Q: What does ML-r²SCAN give for Au2 F8 Zn1 [P21/c]?
A: The phonon free energy Fph(100 K) is 46.4 meV/atom.

Task: estimate the ML-r²SCAN+rVV10 result for emplectite (BiCuS2).
Answer: phonon free energy Fph(100 K) 24.7 meV/atom